Estimated by a model fitted to DFT

{"formula": "zinc-blende SiGe", "case": "S–Li defect pair (S_Ge–Li_Si), long-range-ordered alloy", "xc": "estimated DFT-HSE06", "remark": "shallow levels aren't counted", "transition level above valence band (0/-1) [eV]": 0.37}
{"formula": "rutile SnO2", "case": "vacancy–Sc defect pair (v_Sn–Sc_Sn)", "xc": "estimated DFT-HSE06", "remark": "shallow levels aren't counted", "transition level above valence band (0/-1) [eV]": 1.51}
{"formula": "2H-MoS2", "sg": "P63/mmc", "case": "Ag on Mo's site next to N on S's site", "xc": "ML-predicted DFT-HSE06", "binding energy (positive if they attract) (Fermi level at the conduction band's bottom) [eV]": -0.68}
{"formula": "monoclinic HfO2", "sg": "P2_1/c", "case": "Cr–Be defect pair (Cr_i–Be_Hf)", "xc": "surrogate DFT-HSE06", "remark": "shallow levels aren't counted", "transition level above valence band (0/-1) [eV]": 3.58}
{"formula": "hafnium zirconium oxide (HfZrO4)", "sg": "Pc", "case": "Ge–Ga defect pair (Ge_Zr–Ga_Hf), long-range-ordered alloy", "xc": "ML-estimated DFT-HSE06", "binding energy (positive if they attract) (Ga_Hf(-1) + Ge_Zr(-2) → Ga_Hf–Ge_Zr(-3)) [eV]": 0.06}
{"formula": "bixbyite Y2O3", "sg": "Ia-3", "case": "Ni diffusing interstitially, q=+1", "xc": "surrogate DFT-HSE06", "migration barrier [eV]": 0.94}
{"formula": "m-ZrO2", "case": "Fe–Mn defect pair (Fe_i–Mn_Zr)", "xc": "ML-predicted DFT-HSE06", "remark": "shallow levels aren't counted", "transition level below conduction band (+2/+1) [eV]": 3.64}
{"formula": "Si-I", "case": "S–I defect pair (S_Si–I_Si)", "xc": "surrogate DFT-HSE06", "remark": "shallow levels aren't counted", "transition level below conduction band (+1/0) [eV]": 0.09}